Calculated results with some random noise added

The -4 state of Ge on the Ti site paired with a Ti vacancy in rutile TiO2 was studied in approximate HSE06, where its kinetic barrier to long-range diffusion (along [0 0 1]) equals 1.65 eV.
The +4 state of Ti_int in bixbyite In2O3 was studied in approximate HSE06 (remark: In r2SCAN a form with the displaced host atom further from the guest, or the host further rearranged, lies up to 0.2 eV below the lowest compact form), where its hopping barrier for long-range diffusion (in all three dimensions) equals 1.2 eV.